Estimates for ideal, clean interfaces

Task: estimate the ML-predicted r²SCAN+rVV10 result for Pm-3m SmRh(111) on Pm-3m Pd3Sn(111).
Answer: work per unit area to separate the interface into two free surfaces 2.93 J m⁻²

Task: estimate the ML-predicted r²SCAN+rVV10 result for cubic Co₂MnSn(100) on top of rhombohedral KDyS₂(10-14) (remark: this method failed a lab check: work of separation).
Answer: work per unit area to separate the interface into two free surfaces 1.74 J m⁻²

Q: What does ML-predicted r²SCAN+rVV10 give for monoclinic TaAs₂(20-1) on top of hexagonal Tc(10-11)?
A: The work per unit area to separate the interface into two free surfaces is 3.68 J m⁻².

Task: estimate the ML-predicted r²SCAN+rVV10 result for trigonal Ta₂C(0001) on top of cubic TiRu(100).
Answer: work per unit area to separate the interface into two free surfaces 5.57 J m⁻²

Task: estimate the ML-predicted r²SCAN+rVV10 result for the KBr(110)/Mg(0001) interface (remark: this method failed a lab check: a work of adhesion's change between two substrates).
Answer: reversible work per unit area to separate the interface into two free surfaces 0.26 J m⁻²

Task: estimate the ML-predicted r²SCAN+rVV10 result for cubic HoMg(100) on top of tetragonal Mo₅Ge₃(110).
Answer: work per unit area to separate the interface into two free surfaces 3.25 J m⁻²

Task: estimate the ML-predicted r²SCAN+rVV10 result for orthorhombic SrSn(010) on top of orthorhombic SnWO₄(010) (remark: this method failed a lab check: work of separation).
Answer: work per unit area to separate the interface into two free surfaces 1.31 J m⁻²

Q: What does ML-predicted r²SCAN+rVV10 give for tetragonal TiAlN₂(110) [rock salt (100)] on top of cubic Ag₃PO₄(100) (remark: this method failed a lab check: work of separation)?
A: The work per unit area to separate the interface into two free surfaces is 2.09 J m⁻².

Task: estimate the ML-predicted r²SCAN+rVV10 result for tetragonal Gd₂BiO₂(101) on top of tetragonal TiAl(001).
Answer: work per unit area to separate the interface into two free surfaces 2.79 J m⁻²

Task: estimate the ML-predicted r²SCAN+rVV10 result for Cmc21 WP2(010) on Pm-3m PdCu3(100).
Answer: work per unit area to separate the interface into two free surfaces 2.41 J m⁻²

Task: estimate the ML-predicted r²SCAN+rVV10 result for P63/mmc VP(10-10) on P213 FeSi(100) (remark: this method failed a lab check: work of separation).
Answer: work per unit area to separate the interface into two free surfaces 3.19 J m⁻²

Task: estimate the ML-predicted r²SCAN+rVV10 result for cubic VTc(111) on top of rhombohedral RbLuSe₂(0001) (remark: this method failed a lab check: work of separation).
Answer: work per unit area to separate the interface into two free surfaces 0.46 J m⁻²

Q: What does ML-predicted r²SCAN+rVV10 give for rhombohedral B₁₃C₂(01-12) on top of rhombohedral Ba₃As₂O₈(0001) (remark: this method failed a lab check: work of separation)?
A: The work per unit area to separate the interface into two free surfaces is 0.9 J m⁻².

Q: What does ML-predicted r²SCAN+rVV10 give for orthorhombic Zr₂Se(100) on top of orthorhombic Ba₂ZnBi₂(011) (remark: this method failed a lab check: work of separation)?
A: The work per unit area to separate the interface into two free surfaces is 1.08 J m⁻².

Task: estimate the ML-predicted r²SCAN+rVV10 result for Pmmn RuB2(001) on P4/nmm InBi(102).
Answer: work per unit area to separate the interface into two free surfaces 2.3 J m⁻²

Q: What does ML-predicted r²SCAN+rVV10 give for CoAl(110) on Li3PO4(110) (lithiophosphate structure) (remark: this method failed a lab check: a work of adhesion's change between two substrates)?
A: The reversible work per unit area to separate the interface into two free surfaces is 0.52 J m⁻².